# Properties predicted by machine learning for real and hypothetical materials

crystal, space group, theory, CBM effective mass [m0]
Ni2PdTiS6, R3, ML-r²SCAN+U, 1.11
LiCaAgH6, P21/c, ML-DFT (r2SCAN), 0.54